A fitted model's guesses for materials that may not exist (not simulated directly)

SnPt3Ba2 (P4) by ML-DFT-r2SCAN → mean interband ε2 from 800 to 2500 nm 28
SrIn2O4(100) deposited on OsSi(100) by ML-r2SCAN+rVV10 → shortest distance across 1.7 Å